Within ML-DFT (r2SCAN), Mg4Rh6CuAs6(211) (Im-3m) is found to have a H adsorption energy (r2SCAN) of -0.54 eV.
Within ML-r2SCAN+rVV10, K2Pd2USe6 (C2/m) is found to have a formation energy of -1.02 eV atom⁻¹.
Within ML-r2SCAN+rVV10, amorphous Se0.58In0.26Ge0.16 (remark: a learned potential made the glass) is found to have a per-atom formation energy of -0.43 eV atom⁻¹.
amorphous La69Ba24Hf7 oxide was studied in ML-DFT (r2SCAN) (remark: a learned potential made the glass), where its static dielectric constant ε0 equals 23.1.
Within ML-DFT (r2SCAN), Fe3Cu4Al (P4/mmm) is found to have a predicted energy gap of 0.00 eV.
Within ML-r2SCAN+rVV10, amorphous Zn0.43Sn0.41Mg0.16O1.41 (remark: a learned potential made the glass) is found to have a ρ of 5.85 g/cm3.
Within ML-DFT (r2SCAN), amorphous Zr92Ta8 oxide (remark: a learned potential made the glass) is found to have a static dielectric constant ε0 of 24.1.
amorphous Si53B42La5 oxynitride with 45% N was studied in ML-r2SCAN+rVV10 (remark: a learned potential made the glass), where its ρ equals 2.62 g/cm3.
K2BiInSe4 (P2/c) was studied in ML-DFT (r2SCAN) (remark: without LO-TO splitting), where its highest phonon wavenumber at q = 0 (without LO–TO splitting) equals 190 1/cm.
the Ni host with Hg solute at T = 600 K was studied in ML-DFT (r2SCAN), where its free energy of grain boundary segregation equals -0.80 eV.
Within ML-DFT (r2SCAN), AlAs (110) contacted by TiNi2Ga is found to have a specific interface energy γi of 0.85 J/m2.
Within ML-HSE06 + SOC, In0.5625Ga0.4375As/Cd0.75Mg0.25Se0.9375Te0.0625 on Zn0.9375Cd0.0625S(110) (remark: this method failed a lab check) is found to have a CBO (Cd0.75Mg0.25Se0.9375Te0.0625 relative to In0.5625Ga0.4375As) of -0.17 eV.